Estimates from a network trained on simulations for possibly hypothetical materials.

Re3Nb electrode on a-HfSiO4; ML-r2SCAN (remark: a learned potential made the glass; this method failed a lab check); gate electrode EWF 4.19 eV
CaSe (calcium selenide) (Fm-3m, #225), point defect Ga_Se; ML-DD-RSH-CAM (remark: further charges may be stable); (0/1-) defect level above the top of the valence band 2.36 eV
Ti4VNiGeSb (P4/mmm, #123); ML-r2SCAN; estimated band gap 0.00 eV
Ti3Mn3V3Pd5Rh3 (Fm-3m, #225); ML-r2SCAN; estimated band gap 0.00 eV
Sc2Ni2Al (Immm, #71); ML-r2SCAN; bulk resistivity at room temperature 22.1 μΩ·cm
Na3SbO (P1, #1), pair of Na_Sb and Sb_Na antisite defects, charge: 0; ML-r2SCAN; formation energy of a close antisite pair 2.15 eV
Mg2TiO4 (magnesium orthotitanate) (P4_122, #91), point defect F_O, defect formation energy minimized over growth conditions; ML-r2SCAN with HSE06 band edges (remark: further charges may be stable); defect formation energy with EF halfway between the VBM and CBM -1.13 eV
KGdSnAs4S14 (P-1, #2); ML-r2SCAN+rVV10; mh* 2.80 m₀
ZnCu4PIrS4O3 (C222_1, #20); ML-r2SCAN; estimated band gap 0.61 eV
Ba2SrTeO6 (P21/c); ML-r2SCAN (remark: without LO-TO splitting); highest-frequency Γ mode without LO–TO splitting 725 cm-1
CeSbO3(0001) (R-3, #148); ML-r2SCAN; ionization potential (IP) 3.19 eV
Am21ThAgAsO37 (I4/mmm); ML-r2SCAN; Drude plasma frequency 0.61 eV
URu2Si2 (I4/mmm, #139); ML-r2SCAN; bulk modulus K 166 GPa
Ta2Nb2Ge4As3N9 (P-1, #2); ML-r2SCAN+rVV10; Drude plasma frequency 1.93 eV
Al with H in solid solution (750 K); ML-r2SCAN; intergranular segregation free energy -0.18 eV
BaCr2Fe2GeS9 (Cm, #8), point defect Ba_Ge; ML-r2SCAN+rVV10 with HSE06 band edges (remark: further charges may be stable); (0/1-) defect level above the top of the valence band 0.75 eV
Ca3Cu4Sn4 (C2/m, #12); ML-r2SCAN; G 31.7 GPa
PdTa2O7(010) (P2_12_12, #18); ML-r2SCAN+rVV10; ionization potential (IP) 7.52 eV
Cu3TaSe4(110) on top of BaTi2O5(10-1); ML-r2SCAN+rVV10 (remark: this method failed a lab check); work of separation per unit area 0.81 J/m2
a-Sb14Se33Ta53; ML-r2SCAN with HSE06's shift (remark: a learned potential made the glass; this method failed a lab check); estimated E_Tauc 2.16 eV
KMoO3(OH) (P4_3, #78); ML-HSE06; optical permittivity ε_opt 2.68
K2Pd3Te4 (Fmmm, #69); ML-r2SCAN+rVV10; G 8.4 GPa
BaCaZnS3 (Cmcm, #63); ML-HSE06 + SOC; electron effective mass 0.47 m₀
amorphous Zr50Zn37In13 oxide; ML-r2SCAN (remark: a learned potential made the glass); static k value 19.8